Estimated by a model fitted to DFT

## beta-Ga2O3 [C2/m], interstitial F atom and the Si-on-Ga substitution side by side
ML-predicted HSE06 results
binding energy (positive if they attract) (Fermi level at mid-gap): 0.41 eV

## hafnon (HfSiO4), Br on O's site next to Zr on Hf's site
ML-HSE06 results
reaction energy gain for Br_O(+2) + Zr_Hf(0) → Br_O–Zr_Hf(+2): 0.12 eV

## 4H-SiC, first-neighbour pair formed by an interstitial K atom and substitutional S on the C site
ML-predicted HSE06 results
binding energy (positive if they attract) (Fermi level at mid-gap): -0.93 eV

## CuAu-I ordered InGaAs2 [P-4m2], nearest-neighbor pair of interstitial sodium and magnesium at a gallium site, an ordered alloy
surrogate HSE06 results
binding energy (positive if they attract) (between neutral defects): 1 eV

## silicon, Pd_Si-Pt_Si pair
ML-estimated HSE06 results
association energy for Pd_Si(-1) + Pt_Si(-1) → Pd_Si–Pt_Si(-2): 1.02 eV

## monoclinic HfO2 [P21/c], Al on the Hf sublattice with substitutional Li on the Hf site as its nearest neighbour
ML-HSE06 results
binding energy (positive if they attract) (Al_Hf(-1) + Li_Hf(-1) → Al_Hf–Li_Hf(-2)): 0.87 eV

## diamond-cubic Ge [Fd-3m], nearest-neighbour pair of an interstitial K atom and Si at a site normally held by Ge
ML-predicted HSE06 results
stabilization energy of the pair in Si_Ge(0) + K_i(+1) → Si_Ge–K_i(+1): 0.03 eV

## α-quartz SiO2, F_i-O_i complex
ML-HSE06 results
neutral binding energy: 1.91 eV